Estimated by a model fitted to DFT

crystal; theory; remark; work of separation [J/m^2]
Li(110)/ThO₂(111); ML-r2SCAN+rVV10; this method failed a lab check: work of separation; 0.72
Tm(0001)/CoSi(110); ML-r2SCAN+rVV10; -; 3.87
Zr₂Ni(211)/NbSb₂(001); ML-r2SCAN+rVV10; -; 3.19
Ni(111)/Cs₂TeCl₆(100); ML-r2SCAN+rVV10; this method failed a lab check: work of separation; 0.36
orthorhombic perovskite-type LaScO₃(001) with a Pt₃Sn(111) overlayer; ML-r2SCAN+rVV10; this method failed a lab check: a work of adhesion's change between two substrates; 1.26
Ir₂P(111)/CdCl₂(0001); ML-r2SCAN+rVV10; this method failed a lab check: work of separation; 0.42
P6/mmm NbB2(0001) on Fm-3m SrF2(111); ML-r2SCAN+rVV10; this method failed a lab check: work of separation; 0.64
MgPdF₆(011̄2)/GdAlO₃(001); ML-r2SCAN+rVV10; -; 2.94
Au(110)/Ru₅Si₃(100); ML-r2SCAN+rVV10; -; 2.98
P(010)/Cu₃TaS₄(110); ML-r2SCAN+rVV10; -; 0.55
Rh(100)/Nb₄O₅(101); ML-r2SCAN+rVV10; -; 2.95
K(111)/Cu₂GeTe₃(101); ML-r2SCAN+rVV10; -; 1.04
Ta₂Si(211)/NiB(111); ML-r2SCAN+rVV10; -; 4.05
Ti-terminated 211 MAX-type Ti₂GaC(0001) with a Sc(0001) overlayer; ML-r2SCAN+rVV10; this method has passed no lab check, and failed one on pairs that react; 3.24
MoSi₂(001)/LaP(100); ML-r2SCAN+rVV10; this method failed a lab check: work of separation; 1.54
Ru(101̄1)/TaTe₄(110); ML-r2SCAN+rVV10; -; 2.12
PtSn(101̄0)/Pt₃Ge(211); ML-r2SCAN+rVV10; -; 2.42
ZnO(112̄0)/LiNbO₂(0001); ML-r2SCAN+rVV10; -; 1.38
KH(110)/KMgF₃(110); ML-r2SCAN+rVV10; -; 0.7
TaO₂(110)/Pt(111); ML-r2SCAN+rVV10; -; 2.2
SrAg₅(0001)/ZrTe₃(001); ML-r2SCAN+rVV10; -; 1.14
MoN(101̄0)/PrOCl(001); ML-r2SCAN+rVV10; this method failed a lab check: work of separation; 0.61
Ti₅Si₄(101)/Nb₃Si₂(100); ML-r2SCAN+rVV10; -; 4.08
litharge-type PbO(001) with a Sn(100) overlayer; ML-r2SCAN+rVV10; this method failed a lab check: a work of adhesion's change between two substrates; 0.39